# Output of a DFT surrogate (not simulated directly)

We ran ML-r²SCAN+rVV10 on UAlInNi in R-3m and found that its C44 is 51.1 GPa.

We ran ML-r²SCAN shifted to the HSE06 gap on Be<sub>3</sub>P<sub>2</sub>S<sub>8</sub> in P-3m1, no. 164 and found that its birefringence value (Δn) at λ = 589 nm is 0.136.